ML estimates for real and hypothetical materials (not first-principles results):

When K$_{2}$HfF$_{6}$ (potassium hafnium fluoride) (No. 15) is calculated with ML-r2SCAN, the effective mass of holes is 14.3 m_0.
We ran ML-r2SCAN+rVV10 on RbAgCu$_{2}$Br$_{4}$ (No. 23) and found that its effective mass of holes is 1.24 m_0.
We ran ML-r2SCAN on Cs$_{2}$ZnFe(CN)$_{6}$ (No. 225) and found that its effective mass of holes is 3.7 m_0.
We ran ML-r2SCAN+U on Sn$_{2}$MoO$_{6}$ (No. 9) and found that its effective mass of holes is 5.0 m_0.
We ran ML-r2SCAN+rVV10 on TaNCl2 (C2/m) and found that its effective mass of holes is 1.89 m_0.
We ran ML-r2SCAN, without spin-orbit coupling, averaged at 300 K, over all directions on CaSr$_{2}$As$_{2}$ (No. 164) and found that its ⟨m$_{h}$*⟩ is 0.60 m_0.
We ran ML-r2SCAN+rVV10 on C$_{2}$H$_{6}$SiOISCl$_{2}$ (No. 2) and found that its effective mass of holes is 4.6 m_0.
We ran ML-r2SCAN+rVV10 on SrBiSbO$_{6}$ (No. 149) and found that its effective mass of holes is 6.3 m_0.
When Ba5Au2S8 (I4/mmm) is calculated with ML-r2SCAN, the effective mass of holes is 1.39 m_0.
When Ba$_{3}$AgNb$_{2}$O$_{9}$ (No. 12) is calculated with ML-r2SCAN, the effective mass of holes is 1.06 m_0.
We ran ML-r2SCAN on AgPbBr$_{3}$ (No. 161) and found that its effective mass of holes is 1.58 m_0.
We ran ML-r2SCAN+rVV10 on C$_{4}$H$_{5}$O$_{3}$F$_{3}$ (No. 2) and found that its effective mass of holes is 10.8 m_0.